Approximate values from a learned model for possibly hypothetical materials (not first-principles results):

When a (10-11)-oriented surface of TlCeTe2 in #166 is calculated with ML-r2SCAN+rVV10, the ESS − EV (filled surface states) is 0.154 eV. When the (110) surface of TiRhAs in F-43m is calculated with ML-r2SCAN, the ESS − EV (filled surface states) is 0.150 eV. We ran ML-r2SCAN on the (110) surface of TiSn3O8 in Cmmm and found that its ESS − EV (filled surface states) is 0.439 eV. We ran ML-r2SCAN on the (211) surface of MnTe in F-43m and found that its ESS − EV (filled surface states) is 0.83 eV.